Surrogate-model predictions (not simulated directly).

Formula	Space group	Method	Remark	Result
Au₄HfS₄	P-43m, #215	ML-DFT-HSE06	-	estimated band gap E_g 1.25 eV
monolayer GaTe on Ni(100)	-	ML-r2SCAN+rVV10 with HSE06 band edges	this method failed a lab check	n-type Schottky barrier 0.76 eV
HgZnTe (37.5% Hg)/CdTe (substrate: CdTe(110))	-	ML-HSE06 + spin-orbit coupling	this method failed a lab check	conduction band offset (CdTe relative to Hg₀.₃₇₅Zn₀.₆₂₅Te) 0.43 eV
Fm-3m Rh(111) on I41/amd YSi2(001)	-	ML-r2SCAN+rVV10	this method failed a lab check	work of separation W_sep 4.94 J m⁻²